Estimates, from a fitted model

ML-estimated highest optical phonon frequency [wavenumbers]
AlOBr (Pmmn) is 816
Rb2AgBiBr6 is 179
Tb2MgIrO6 is 682
Zr2InAs3 is 254
CuSn(SiO3)3 (P-6c2) is 1155
Ca2Ni0.32Zn0.68TeO6 (C2/m) is 769
O5TlV2 is 999
C0.2O0.8S is 1567
Sr2MgTeO6 is 789
Zn3AsN (Pm-3m) is 472
GdGa3As4O12 is 852
BaFe1.79Se2.7S0.3 is 337
RbAgMoO4 is 901
Se3Cl2O is 738
LiCu3P4O12 is 1236
AgO2N3 is 1751
ordered Cs2K0.5Rb0.5FeF6 (R-3m) is 517
BaGd2NiS5 is 378
Ba3Cr2TeO9 (P63/mmc) is 754
P2TeO6 is 1144
Ga3AsP2 (F-43m) is 369
GaKO8S2 is 1249
SbZnO(AsO4) is 894
F1.8Cl0.2 (P63/mmc) is 996